Properties predicted by machine learning (not calculations)

Formula & Method & Remark & Static dielectric constant \\
\hline
SiO₂–Al₂O₃–La₂O₃ glass (75 mol% SiO₂, 15.6 mol% Al₂O₃, 9.4 mol% La₂O₃) & ML-r2SCAN meta-GGA & a learned potential made the glass & 7.33 \\
In₂O₃–TiO₂–GeO₂ glass (34.2 mol% In₂O₃, 59.1 mol% TiO₂, 6.7 mol% GeO₂) & ML-r2SCAN meta-GGA & a learned potential made the glass & 20.5 \\
Mg₆Sb₁₈Se₇₆ glass (at.%) & ML-r2SCAN meta-GGA & a learned potential made the glass & 16.5 \\
MgO–Ta₂O₅–HfO₂–La₂O₃ glass (48.4 mol% MgO, 17.4 mol% Ta₂O₅, 27.3 mol% HfO₂, 6.8 mol% La₂O₃) & ML-r2SCAN meta-GGA & a learned potential made the glass & 17.5 \\
SnO₂–La₂O₃–Ga₂O₃–ZnO glass (85.4 mol% SnO₂, 10.7 mol% La₂O₃, 1.7 mol% Ga₂O₃, 2.2 mol% ZnO) & ML-r2SCAN meta-GGA & a learned potential made the glass & 16.0 \\
amorphous Hf91Fe9 oxide & ML-r2SCAN meta-GGA & a learned potential made the glass & 19.2 \\
amorphous Ta37Al36B16Ca11 oxynitride with 75% N & ML-r2SCAN meta-GGA & a learned potential made the glass & 15.6 \\
Si₄₇N₂₃B₁₆C₁₄ glass (mass density 2.808 g cm⁻³) & ML-r2SCAN meta-GGA & a learned potential made the glass & 14.8 \\
amorphous Sr64N28Fe8 at 2.555 g/cm³ & ML-r2SCAN meta-GGA & a learned potential made the glass & 15.4 \\
C₄₁B₃₆N₁₅Si₈ glass (mass density 2.937 g cm⁻³) & ML-r2SCAN meta-GGA & a learned potential made the glass & 12.4 \\
Ta₂O₅–TiO₂–Lu₂O₃ glass (66.4 mol% Ta₂O₅, 23 mol% TiO₂, 10.6 mol% Lu₂O₃) & ML-r2SCAN meta-GGA & a learned potential made the glass & 18.8 \\
Al₀.₇₄Mg₀.₂₆O₀.₉₆N₀.₂₇ glass & ML-r2SCAN meta-GGA & a learned potential made the glass & 9.1 \\
ZnO-In₂O₃ glass (molar ratio 94.7:5.3) & ML-r2SCAN meta-GGA & a learned potential made the glass & 12.6 \\
amorphous Hf82Sn18 oxynitride with 50% N & ML-r2SCAN meta-GGA & a learned potential made the glass & 24.4 \\
HfO₂–SiO₂–Al₂O₃ glass (73.6 mol% HfO₂, 22.8 mol% SiO₂, 3.6 mol% Al₂O₃) & ML-r2SCAN meta-GGA & a learned potential made the glass & 14.0 \\
amorphous P51Mo49 oxynitride with 30% N & ML-r2SCAN meta-GGA & a learned potential made the glass & 11.1 \\